ML-r2SCAN with HSE06 band edges predicts that the W2B/InP (001) metal-semiconductor junction (remark: this method failed a lab check) has an electron barrier of 0.36 eV.
ML-r2SCAN gives InGa31O48 (R3) a formation energy of -2.04 eV/atom.
ML-HSE06 + SOC gives the In0.0625Al0.9375As0.0625P0.9375/GaP heterojunction, strained to Al0.75Ga0.25P (110) (remark: this method failed a lab check) an electron barrier from the first layer into the second of 0.57 eV.
an ML model of a learned potential predicts that As20Te30Se50 glass (at.%) has a density of 4.76 g/cm³.
ML-r2SCAN predicts that In solute in Rh at 700 K has a free energy of segregation to grain boundaries of -0.53 eV.
ML-r2SCAN+U gives the neutral point defect V_Sr in Sr2Fe2O5 (Pnma, #62) (Sr-rich growth conditions) a formation energy of 7.65 eV.
ML-r2SCAN+rVV10 predicts that C17H9ClO3 (P2_1, #4) has a hole mass of 7.7 m_e.
ML-r2SCAN predicts that α-BaHf(PO4)2 has a hole mass of 4.1 m_e.
ML-r2SCAN predicts that Hf3Ga in contact with a-HfO2 (remark: a learned potential made the glass; this method failed a lab check) has an effective work function of 3.51 eV.
ML-r2SCAN+rVV10 with HSE06 band edges gives La (001) bonded to Y2Si2O7 (110) an electron barrier of 1.35 eV.
ML-r2SCAN+D3 predicts that Zn23Ge21Se56 glass (remark: a learned potential made the glass) has a formation energy of -0.43 eV/atom.
ML-HSE06 gives Ba8Bi6O21 (P-1, #2) a predicted band gap of 0.72 eV.